Surrogate-model predictions

compound	symmetry	case	theory	remark	(+/0) CTL below the CBM [eV]
monoclinic HfO2	P2_1/c	Sc-on-Hf substitution paired with a Si-on-Hf substitution	surrogate HSE06	shallow levels aren't counted	5.19